Formula & Theory & Remark & Schottky barrier Φ_n [eV] \\
\hline
orthorhombic gallium(001) deposited on rhombohedral alumina(01-12) & ML-r²SCAN+rVV10 with HSE06 band edges & this method failed a lab check & 3.6 \\